Estimates for ideal, clean interfaces

crystal; theory; remark; work of separation [J/m^2]
P42/nmc HfO2(100) on P2/c MgWO4(110); ML-estimated r²SCAN+rVV10; -; 3.05
CoAl(110) on Y-ended YB2(11−21) (aluminium diboride structure); ML-estimated r²SCAN+rVV10; this method has passed no lab check, and failed one on pairs that react; 1.89
orthorhombic ZnSiN2(010) on top of tetragonal ZrO2(100); ML-estimated r²SCAN+rVV10; -; 1.73
tetragonal BaS3(100) on top of tetragonal K2PtCl4(001); ML-estimated r²SCAN+rVV10; -; 0.38
Fm-3m Pd(111) on Pm-3m Ca3SnO(100); ML-estimated r²SCAN+rVV10; this method failed a lab check: work of separation; 1.79
Fm-3m HfN(100) on P63/m PrBr3(11-20); ML-estimated r²SCAN+rVV10; this method failed a lab check: work of separation; 0.63
hcp Tl(0001) on top of rhombohedral UO2F2(0001); ML-estimated r²SCAN+rVV10; this method failed a lab check: work of separation; 0.45
I41/a CaZnF4(112) on P63mc CdSe(10-10); ML-estimated r²SCAN+rVV10; -; 0.46
rock-salt TbTe(100) on top of trigonal Ta2C(0001); ML-estimated r²SCAN+rVV10; -; 2.13
orthorhombic ZrGe2(001) on top of hexagonal LaGa2(10-12); ML-estimated r²SCAN+rVV10; -; 1.82
Fm-3m Au(111) on C2/c Bi2Se3O10(100); ML-estimated r²SCAN+rVV10; this method failed a lab check: work of separation; 0.38
P63/mmc Sr(10-10) on Pm-3m TiTc(110); ML-estimated r²SCAN+rVV10; -; 1.83
tetragonal TiGa3(112) on top of tetragonal CaO2(001); ML-estimated r²SCAN+rVV10; this method failed a lab check: work of separation; 4.7
rhombohedral Ni3Se2(10-11) on top of cubic GaSb(110); ML-estimated r²SCAN+rVV10; this method failed a lab check: work of separation; 0.78
hexagonal Dy(0001) on top of half-Heusler YPtSb(110); ML-estimated r²SCAN+rVV10; this method failed a lab check: work of separation; 2.46
α-V3S(110) on top of cubic ZrMo2(111); ML-estimated r²SCAN+rVV10; -; 4.1
rhombohedral IrF3(10-14) on top of monoclinic ScNbO4(110); ML-estimated r²SCAN+rVV10; -; 2.39
tetragonal Cu2CdSnS4(001) on top of tetragonal BaTiO3(100); ML-estimated r²SCAN+rVV10; -; 0.87
cubic TmMg(110) on top of fcc Ag(111); ML-estimated r²SCAN+rVV10; -; 2.36
B2 YAg(110) on top of C15 YNi2(110); ML-estimated r²SCAN+rVV10; -; 3.06
D03 Fe3Si(110) on top of fcc Pb(110); ML-estimated r²SCAN+rVV10; -; 1.88
Pm-3m Sc3InN(100) on R-3m Ti8C5(01-12); ML-estimated r²SCAN+rVV10; -; 3.65
I4/mcm V5Si3(100) on P213 RuSi(100); ML-estimated r²SCAN+rVV10; this method failed a lab check: work of separation; 5.12
cubic Na2Se(111) on top of tetragonal Pr2O2Te(101); ML-estimated r²SCAN+rVV10; -; 0.68